# Surrogate-model predictions (not first-principles results)

We ran ML-HSE06+SOC on the In<sub>0.875</sub>Ga<sub>0.125</sub>As/AlAs<sub>0.0625</sub>Sb<sub>0.9375</sub> interface (substrate: InAs(001)) (remark: this method failed a lab check) and found that its band offset VBM(first layer) − VBM(second layer) is -0.15 eV.
When the GaAs/In<sub>0.125</sub>Al<sub>0.875</sub>As<sub>0.625</sub>Sb<sub>0.375</sub> interface (substrate: ZnSe(001)) is calculated with ML-HSE06+SOC (remark: this method failed a lab check), the band offset VBM(first layer) − VBM(second layer) is -0.24 eV.
When the InAs/Cd<sub>0.375</sub>Mg<sub>0.625</sub>S<sub>0.3125</sub>Se<sub>0.6875</sub> interface (substrate: In<sub>0.875</sub>Al<sub>0.125</sub>As(001)) is calculated with ML-HSE06+SOC (remark: this method failed a lab check), the band offset VBM(first layer) − VBM(second layer) is 1.41 eV.
When the In<sub>0.125</sub>Ga<sub>0.875</sub>As<sub>0.1875</sub>P<sub>0.8125</sub>/AlAs<sub>0.875</sub>Sb<sub>0.125</sub> interface (substrate: GaAs(001)) is calculated with ML-HSE06+SOC (remark: this method failed a lab check), the band offset VBM(first layer) − VBM(second layer) is 0.00 eV.
When the InP/Al<sub>0.375</sub>Ga<sub>0.625</sub>P interface (substrate: GaAs(110)) is calculated with ML-HSE06+SOC (remark: this method failed a lab check), the band offset VBM(first layer) − VBM(second layer) is 0.33 eV.
We ran ML-HSE06+SOC on the In<sub>0.3125</sub>Ga<sub>0.6875</sub>Sb/In<sub>0.375</sub>Al<sub>0.625</sub>Sb interface (substrate: InP(001)) (remark: this method failed a lab check) and found that its band offset VBM(first layer) − VBM(second layer) is 0.27 eV.
When the In<sub>0.5625</sub>Ga<sub>0.4375</sub>As/AlAs interface (substrate: Ge(110)) is calculated with ML-HSE06+SOC (remark: this method failed a lab check), the band offset VBM(first layer) − VBM(second layer) is 0.82 eV.
We ran ML-HSE06+SOC on the In<sub>0.875</sub>Al<sub>0.125</sub>P/GaAs<sub>0.3125</sub>Sb<sub>0.6875</sub> interface (substrate: InP(001)) (remark: this method failed a lab check) and found that its band offset VBM(first layer) − VBM(second layer) is -1.04 eV.